Approximate values from a learned model for possibly hypothetical materials

film of BeV on a-ZrO2 by ML-DFT-r2SCAN (remark: a learned potential made the glass; this method failed a lab check) => effective work function 3.9 eV
film of largely disordered ZrGa on a-ZrO2, with 7 interfacial O atoms per nm² by ML-DFT-r2SCAN (remark: a learned potential made the glass; this method failed a lab check) => effective work function 3.8 eV
film of crystalline Ta3Be on a-HfO2 by ML-DFT-r2SCAN (remark: a learned potential made the glass; this method failed a lab check) => effective work function 3.7 eV
film of CuRe on a-Al2O3 by ML-DFT-r2SCAN (remark: a learned potential made the glass; this method failed a lab check) => effective work function 4.1 eV
crystalline NbRu on amorphous HfO2 by ML-DFT-r2SCAN (remark: a learned potential made the glass; this method failed a lab check) => effective work function 4.1 eV
FeMo on amorphous ZrO2 by ML-DFT-r2SCAN (remark: a learned potential made the glass; this method failed a lab check) => effective work function 4.1 eV
film of crystalline HfTaN2 on a-SiO2 by ML-DFT-r2SCAN (remark: a learned potential made the glass; this method failed a lab check) => effective work function 4.5 eV
film of crystalline MoScN2 on a-HfO2, with 4.5 interfacial O atoms per nm² by ML-DFT-r2SCAN (remark: a learned potential made the glass; this method failed a lab check) => effective work function 5.0 eV